We used a machine-learned model to estimate what the named method would give for every value below; these are not calculations or measurements. Some random noise has been added.

The predicted defect-defect binding energy for a single Br atom replacing Ge immediately neighbouring interstitial Mn in SiGe (F-43m) (remark: all defects neutral), using surrogate HSE06, is 1.7 eV.
In the case of a single B3V defect in silicon with an extra Li atom between lattice sites attached (remark: all defects neutral), the interstitial-to-cluster binding energy from surrogate HSE06 is 2.2 eV.
Next is Ge (Fd-3m) with one Ru atom in an interstitial position sitting right next to substitutional Sn on the Ge site (remark: all defects neutral), where surrogate HSE06 puts the defect-pair binding energy at 0.0 eV.
Applied to an extra H atom between lattice sites added to a vacancy with three S on neighbouring lattice sites in germanium, surrogate HSE06 gives the attachment energy (one extra neutral interstitial joining a neutral cluster, positive if bound) as 2.4 eV.
In the surrogate HSE06 description of Se occupying one Ge site immediately neighbouring La at a site normally held by Si in SiGe, ordered as zinc blende (the real alloy is random), the defect-pair binding energy (all species neutral, positive for attraction) is 2.72 eV.
If surrogate HSE06 is used for interstitial B added to a dopant-vacancy complex of composition Al2V in Si (Fd-3m), the resulting attachment energy (one extra neutral interstitial joining a neutral cluster, positive if bound) is 5.6 eV.
The table lists the surrogate HSE06 pair binding strength (energy by which the neutral pair lies below its separate neutral constituents) for the 1NN complex of the Fe_i defect with Ta on the Si sublattice in SiGe, ordered as zinc blende (the real alloy is random) as about 2.0 eV.
Entry for the Au interstitial and Hf substituting for Ge on neighbouring sites in germanium: surrogate HSE06 neutral-state binding energy = 2.6 eV.
What does surrogate HSE06 give for the pairwise binding energy of the nearest-neighbour configuration of an extra Al atom between lattice sites and O on a host lattice site in Si (remark: all defects neutral)? about 3.71 eV.
What does surrogate HSE06 give for the association energy (energy released on pairing, with all species neutral) of substitutional Br next to the La_Si substitutional defect in Si (Fd-3m)? 3.52 eV.
For the total binding energy (energy released on assembling the neutral cluster from isolated neutral defects) for a monovacancy with three N and one Te substituted in its first shell in Si, the surrogate HSE06 value is about 10.6 eV.
